At the ML-r2SCAN meta-GGA level, a (116)-oriented surface of CeCuBeGe2 in I-4m2, no. 119 shows an electron work function of 3.8 eV. At the ML-r2SCAN+rVV10 with HSE06 band edges level, AuZn(110) deposited on hexagonal MoTe2(0001) (remark: this method failed a lab check) shows an n-type barrier height of 0.4 eV. According to ML-r2SCAN meta-GGA, TiVAu in P4/nmm, no. 129 has a bulk modulus of 139 GPa. At the ML-HSE06 with spin–orbit coupling level, the junction between In0.8125Ga0.1875As0.875Sb0.125 and AlSb grown on InP(001) (remark: this method failed a lab check) shows a CBO (AlSb relative to In0.8125Ga0.1875As0.875Sb0.125) of 1.0 eV. According to ML-r2SCAN+U+rVV10, Cs2NaVH6 in Fm-3m has a ΔHf of -0.3 eV atom⁻¹. At the ML-r2SCAN meta-GGA level, Gd3TaSn22H2O50 in Fd-3 (at 300 K) shows a kL (no isotope scattering) of 6 W/mK. According to ML-GGA-PBEsol, Po3Bi2S2 in I213 has an estimated bandgap of 0.0 eV. According to ML-r2SCAN+rVV10 with HSE06 band edges, monolayer WSSe (S side down) on PtTe2 (remark: this method failed a lab check) has an n-type barrier height of 0.4 eV. According to ML-r2SCAN meta-GGA, NbO(TaO4) in P4/n, no. 85 (remark: without LO-TO splitting) has a maximum zone-center phonon frequency (no LO-TO splitting) of 971 cm-1. At the ML-r2SCAN+rVV10 level, AlIn3Te4S in I41md, no. 109 shows a hole effective mass of 0.8 m_0. According to ML-r2SCAN+U, Lu2Mn2O7 in R-3, no. 148 has an estimated bandgap of 1.9 eV. At the ML-r2SCAN+rVV10 with HSE06 band edges level, an iodine dopant on a selenium site (I_Se) in LaBi3Se6 in P21/m, no. 11 (at the chemical potential limit most favorable to the defect) (remark: further charges may be stable) shows a formation energy with the Fermi level at midgap of 0.6 eV. According to ML-r2SCAN+rVV10, a film of Ga(010) on CaO(001) (remark: this method failed a lab check) has a work of interfacial separation per unit area of 0.7 J/m^2. At the ML-r2SCAN meta-GGA level, MgSiAs2 in Pna21 shows a mean linear CTE at 300 K of 5 ×10⁻⁶ K⁻¹. At the ML-r2SCAN meta-GGA level, Ba2GeS4 in P21, no. 4 shows a ΔHf of -1.7 eV atom⁻¹. According to ML-r2SCAN with HSE06 band edges, a magnesium dopant on a scandium site (Mg_Sc) in YSc3O6 in P21/m, no. 11 (remark: further charges may be stable) has a (0/-1) defect level above the top of the valence band of 0.6 eV.